# Surrogate-model predictions for materials that may not exist

[ML-r²SCAN] Cs2Pb(OH)6 (space group P-1, no. 2): static dielectric constant ε_0 = 7.9
[ML-r2SCAN+U and HSE06] SrMn2(P2O7)2 (space group P-1): static dielectric constant ε_0 = 8.1
[ML-r2SCAN+U and HSE06] K3Rb3CrCuF14 (space group P4/mbm, no. 127): static dielectric constant ε_0 = 7.1
[ML-r2SCAN and r2SCAN+rVV10] MgZnSe2 (space group Cm): static dielectric constant ε_0 = 7.9